These calculated values have been blurred a little, so none is exact.

Based on approximate r2SCAN (VASP, relaxed), the impurity segregation energy from the bulk for interstitial B in the amorphous film of an a-Ti₀.₅₀Si₀.₅₀/Si contact (site 1, 2 Ti and 4 Si neighbors, wide sample 8) is estimated at -0.5 eV.
Within the approximate HSE06 hybrid DFT approximation, the complex binding energy (energy released on pairing) for neutral defects for a pair made of La incorporated on the Hf sublattice and Sr incorporated on the Hf sublattice in hafnium(IV) oxide (Pca2₁) (remark: the host may rearrange around La_Hf–Sr_Hf(0)) takes the value 0.23 eV.
If you need the Ev(β-Al₀.₇₅In₀.₅Ga₀.₇₅O₃) - Ev(β-Ga₂O₃) for β-Al0.75In0.5Ga0.75O3/β-Ga2O3 on β-Al0.75In0.5Ga0.75O3(001) (remark: this method failed a lab check: barrier for holes), approximate dielectric-dependent hybrid with spin–orbit coupling gives about 0.15 eV.
Question: For a Zr₅Si₃/Si(100) Schottky junction, with Ba segregated at the interface (remark: this method failed its lab check), what is the Schottky barrier height for holes in approximate r2SCAN with HSE06 band edges? Answer: 1.35 eV.
The approximate HSE06 hybrid DFT functional places the complex binding energy (energy released on pairing) for neutral defects for a pair made of Mg incorporated on the Hf sublattice and Zr incorporated on the Hf sublattice in ferroelectric orthorhombic hafnium(IV) oxide (remark: the host may rearrange around Mg_Hf(0)) at 0.56 eV.
In approximate HSE06 hybrid DFT, the complex binding energy (energy released on pairing) for neutral defects associated with Al on C's site next to Ge on C's site in C (Fd-3m) is about -0.66 eV.
Density functional theory with approximate r2SCAN meta-GGA puts the energy to transfer the dopant from the In₀.₅Ga₀.₅P interior to the interface for the S-on-As or S-on-P substitutional defect at the interface of In₀.₅Ga₀.₅P on (001) GaAs (at a coverage of 0.78 × 10¹⁴ atoms cm⁻²) at 0.04 eV.
Note that the approximate HSE06 hybrid DFT complex binding energy (energy released on pairing) for neutral defects for a pair made of Al incorporated on the Si sublattice and La incorporated on the Hf sublattice in hafnon (hafnium(IV) silicate) (remark: Al_Si–La_Hf can rearrange into a lower defect) is about 0.20 eV.
Evaluating the Eb(sol–vac) (attraction positive) for vacancy-assisted diffusion of substitutional Re on Ta sites in bcc elemental tantalum with approximate r2SCAN meta-GGA gives 0.2 eV.
The approximate HSE06 hybrid DFT number for the complex binding energy (energy released on pairing) for neutral defects of a pair made of C incorporated on the N sublattice and antisite O on the N sublattice in disilicon dinitride oxide (Cmc2₁) (remark: C_N–O_N(0) has rearranged away from the named sites) is 3.40 eV.
Question: For the interface of In₀.₆₂₅Al₀.₁₈₇₅Ga₀.₁₈₇₅P with AlAsP (81.25% P) grown on GaAs₀.₈₁₂₅P₀.₁₈₇₅(001), what is the Ec(AlAs₀.₁₈₇₅P₀.₈₁₂₅) - Ec(In₀.₆₂₅Al₀.₁₈₇₅Ga₀.₁₈₇₅P) in approximate HSE06 with spin–orbit coupling? Answer: -0.50 eV.
System: a pair made of Ag incorporated on the Zn sublattice and Li incorporated on the Zn sublattice in zinc monoxide; functional: approximate HSE06 hybrid DFT; (0/-1) defect level above the top of the valence band: 0.76 eV.
With the approximate r2SCAN+rVV10 with HSE06 band edges functional, the Ev(In₂Se₃-oct) - Ev(PdSe₂) for the PdSe₂/In2Se3-oct vdW heterojunction (remark: this method failed a lab check: barrier for holes) works out to about -0.67 eV.
We consider the P_Si defect with 1 Ti and 4 Si in its coordination shell at site 5 in plane 1 of the Si/a-Ti₀.₅₀Si₀.₅₀ junction (wide sample 6), for which the approximate HSE06 with spin–orbit coupling change in electron Schottky barrier height is about -0.07 eV.
Approximate r2SCAN+rVV10 with HSE06 band edges Ev(CdSe) - Ev(InTaO₄) for cubic CdSe(110) deposited on InTaO₄(110): 1.83 eV.
Question: For a VPd₂/Si(111) Schottky junction (remark: this method failed its lab check), what is the Schottky barrier height for electrons in approximate r2SCAN with HSE06 band edges? Answer: about 0.30 eV.
